Crystal	Space group	Method	Electronic permittivity
CuMg$_2$O$_3$	C2/m, #12	ML-DFT (r2SCAN)	4.45
barite-type BaCrO$_4$	-	ML-DFT (r2SCAN)	3.44
CaCoFeWO$_6$	P1, #1	ML-hybrid DFT (HSE06)	4.70
Cu$_2$InAlS$_4$	I$\bar{4}$, #82	ML-r2SCANh	6.19